Approximate values: calculated results with some random noise added.

Applied to Fe incorporated on Ga or In sites at the In0.5Ga0.5As/InP(001) heterojunction interface (impurity sheet density 1.43×10¹⁴ cm⁻²), approximate DFT (r2SCAN) gives the E(solute at interface) − E(solute in bulk InP) as about -0.08 eV.
Result for a vacancy of Zn next to a vacancy of Zn in zinc-blende ZnSe (F-43m) (remark: v_Zn–v_Zn can rearrange into a lower defect), approximate DFT (r2SCAN) level, metastable transition level ε(−2/−1) measured from the VBM: -0.38 eV.
When YOI on MoSe2 (remark: this method failed a lab check: barrier for holes) is treated with approximate r2SCAN+rVV10 with HSE06 band edges, the valence band offset of MoSe2 with respect to YOI is 0.80 eV.
The approximate DFT (r2SCAN) prediction for the migration barrier for 3D diffusion of Au-vacancy-assisted migration of Au-site Ge in Au (gold) is 0.0 eV.
In the approximate DFT (r2SCAN) description of Sb_i migration in monoclinic zirconia (charge state +5) (remark: r2SCAN's barrier changed by -0.31 eV from the smaller supercell to the larger, so it may not be converged in the cell's size), the three-dimensional diffusion barrier (upper limit) is 2.56 eV.
For S_i migration in monoclinic zirconia (charge state +2), we find the approximate DFT (r2SCAN) Em in the (1 0 0) plane to be 2.68 eV.
With approximate HSE06 + SOC, the conduction band offset of MgS0.5Se0.5 with respect to ZnSe0.875Te0.125 for the interface of ZnTe0.125Se0.875 with MgSe0.5S0.5 grown on ZnSe(001) is about 0.53 eV.
